## MgNiAl4 (Cmcm), neutral vacant aluminum site (Va_Al), Al-rich growth conditions
ML-r²SCAN results
ΔE_f: 1.23 eV

## Yb5Ga2Sb6 (Pnna), (100) surface
ML-r2SCAN+rVV10 results
work function φ: 4.12 eV

## Sc42Co14Sn5Sb13 (Immm), (010) face
an ML model of the study of adsorption in HSE06 (starting from r2SCAN's structures) results
DFT-HSE06 adsorption energy of atomic fluorine: -2.90 eV

## BiNbO4 (P-1), interstitial hydrogen (H_i)
an ML model of the study of a defect (r2SCAN, against HSE06's band edges) results
remark: further charges may be stable
defect formation energy at mid-gap under the most favorable growth conditions: 0.23 eV

## YAl2B2Ir3Rh2 (Fmm2), Al and Y on each other's sites, charge: 0
ML-r²SCAN results
formation energy of a pair of neighbouring anti-site defects: 2.86 eV

## NaScF6 (R-3c)
ML-r2SCAN+U+rVV10 results
formation energy: -2.87 eV/atom

## Ca3Au2Sb2 (Immm), neutral Sb vacancy, Sb-rich
ML-r2SCAN+rVV10 results
ΔE_f: 1.81 eV

## Sr3Mg7In4 (C2/m)
ML-r2SCAN+rVV10 results
predicted energy gap: 0.00 eV

## Zr3Pa10GeC9 (P63mc)
ML-LDA results
bulk modulus B: 164 GPa

## BaSr gate electrode on alumina, interfacial oxygen 4.5 nm⁻²
ML-r²SCAN results
remark: a learned potential made the glass; this method failed a lab check
Φ_m,eff: 3.16 eV

## wurtzite-stannite Ag2ZnGeS4, calculated at 300 K
ML-r²SCAN results
k_L (no isotope scattering): 1.15 W/m-K

## Hf3Al gate electrode on zirconia
ML-r²SCAN results
remark: a learned potential made the glass
unrelaxed interfacial separation energy per unit area: 4.01 J/m^2